Estimates, from a fitted model

Columns: ML-estimated band gap [eV]; ML-estimated bulk modulus [GPa]; ML-estimated indentation hardness [GPa]; ML-estimated volume per atom [Å³]
Ge3As3.9Sb0.1 | 0.86 47.4 4.7 23.2
CoZn2VO6 | 1.90 125 7.3 11.24
Zn0.8Cd0.2OP0.08 (P6_3mc) | 2.78 126 4.9 12.85
PbLaNaSe3 | 1.66 34.6 1.3 28.2
SnLu2Te4 | 0.62 41.1 1.6 32.1
V2SiTe4 | 0.26 43.4 2.8 25.2
Cr2SrSe4 | 1.05 60 2.9 22.8
ZnCaBr4 | 5.36 18.7 0.62 30.8
Hg2CrLaBa2Se7 | 1.55 42.6 1.9 28.2
Ca2WS5 | 2.08 40.1 2.4 22.8
VBiCa2S6 | 1.32 39.9 2.2 22.9
AgVK2Te4 | 0.85 16.0 1.0 33.8
Cs2C0.96Pb0.04O3 (P2_1/c) | 3.95 26.0 1.5 21.1
Cs0.6Rb0.4F | 9.78 26.7 0.45 25.1
Dy2BaO14S5 | 5.04 34.5 3.2 15.01
Cd0.14Hg0.86Te | 0.14 43.1 0.40 33.6